Values estimated by a neural network for real and hypothetical materials

ML-r2SCAN meta-GGA run on HfNiAuIn (P21) finished: estimated E_gap = 0.00 eV
ML-r2SCAN meta-GGA run on CsRbSr3I4Br4 (R3m) finished: enthalpy of formation = -2.10 eV/atom
ML-r²SCAN+U run on YAu3Al4O12 (Im-3), paired Al-on-Au and Au-on-Al antisites, charge: 0 finished: formation energy of a pair of neighbouring anti-site defects = 2.09 eV
ML-r²SCAN with HSE06 band edges run on GeSi3O8 (C2), silicon self-interstitial, at the allowed chemical potentials that minimize its formation energy (remark: further charges may be stable) finished: E_form (EF at midgap) = 5.43 eV
ML-r2SCAN meta-GGA run on Si2Mo6Ir3Pd (I4/mmm), (103) surface finished: work function Φ = 4.45 eV
ML-r²SCAN+rVV10 with HSE06 band edges run on Ba3LaTiSbS24 (P-1), phosphorus incorporated on the sulfur sublattice, at the allowed chemical potentials that minimize its formation energy (remark: further charges may be stable) finished: E_form (EF at midgap) = 1.83 eV
ML-r²SCAN+rVV10 with HSE06 band edges run on tetragonal titanium aluminide (101)/tetragonal tin dioxide (100) Schottky contact, coincidence cell 2 (remark: this method failed a lab check) finished: Schottky barrier height for electrons = -0.59 eV
ML-r²SCAN+rVV10 run on Rb4I3Br (Cmmm) finished: estimated E_gap = 4.37 eV